At the ML-r²SCAN+rVV10 level, AgCd2GaS4(010) [Pmn2_1] on Sr2CaVO6(110) [I4/m] (remark: this method failed a lab check) shows a work of separation of 0.95 J/m². At the ML-r²SCAN+rVV10 level, BN(100) [F-43m] on ScAlO3(001) [Pnma] (remark: this method failed a lab check) shows a work of separation of 3.85 J/m².